cubic Au3 Be1 Ca2 (Im-3m)
functional: ML-r2SCAN
unscreened Drude plasma energy: 5.6 eV

Ni2ScNbO6 (P21/c)
functional: ML-r²SCAN with spin–orbit coupling
spin-splitting coefficient α for conduction electrons: 0.000 eV Å

tetragonal Co6 Rh4 Sr1 Y5 (P4mm)
functional: ML-r2SCAN
Poisson's coefficient ν: 0.33

hexagonal As1 K1 S5 Si1 (P-6m2), at 300 K
functional: ML-r²SCAN+rVV10
50% thermal conductivity accumulation frequency: 65 cm⁻¹

Al0.5625Ga0.4375As0.9375Sb0.0625/Cd0.6875Mg0.3125S0.9375Te0.0625 heterostructure, coherently strained to (001)-oriented GaAs
functional: ML-HSE06 with spin–orbit coupling
estimated energy gap of Al0.5625Ga0.4375As0.9375Sb0.0625: 1.8 eV

Np3NS (C2/c)
functional: ML-r2SCAN
crystal density: 12 g cm⁻³

monoclinic Ba2 Ge2 Si1 Sr1 Te9 (C2/m)
functional: ML-r²SCAN+rVV10 and r²SCAN
frequency ω of the strongest infrared-active mode: 326 cm⁻¹

tetragonal Al9 Sc2 Zr1 (P4/mmm)
functional: ML-r2SCAN
ρ × λ (best axis): 13 ×10⁻¹⁶ Ω m²